| Crystal | Method | Remark | Estimated bandgap with tail states [eV] |
|---|---|---|---|
| amorphous Al55Si41Y4 oxide | ML-r2SCAN meta-GGA | a learned potential made the glass | 4.48 |